Estimated by a model fitted to DFT

We ran estimated HSE06 on the N interstitial next to C at the O position in theta-alumina (remark: shallow levels aren't counted) and found that its transition level (+1/+3) above E_v is 2.29 eV. We ran surrogate HSE06 on Be at the Zr position next to As at the Zr position in monoclinic zirconia in P21/c (remark: shallow levels aren't counted) and found that its double donor level (+1/+2) above E_v is 0.61 eV. When Ar migration by the interstitial mechanism in HfSiO4 in I41/amd (zircon-type, charge 0) is calculated with ML-estimated r2SCAN, the migration barrier is 0.17 eV. When substitutional Mg next to substitutional Ga in germanium-I is calculated with surrogate HSE06, the association energy for (Ga_Ge–Mg_Ge)′′ from Ga_Ge′ + Mg_Ge′′ + h⁺ (energy cost of separating the pair) is -0.35 eV. We ran estimated HSE06 on Y at the Ga position next to B at the Ga position in monoclinic gallium oxide (remark: shallow levels aren't counted) and found that its donor level (0/+1) above E_v is 0.66 eV. We ran estimated r2SCAN on Mn interstitial migration in zinc selenide (ZnSe) in F-43m (zinc-blende, q=0) and found that its migration barrier is 0.42 eV. When the Fe interstitial next to P at the Sn position in cassiterite (tin dioxide) is calculated with ML-estimated HSE06, the association energy for neutral defects (energy cost of separating the pair) is 0.59 eV. When migration of the Fe_C–V_C pair in silicon carbide (SiC) in F-43m (3C, q=+3) is calculated with ML-predicted r2SCAN, the migration barrier is 6.23 eV.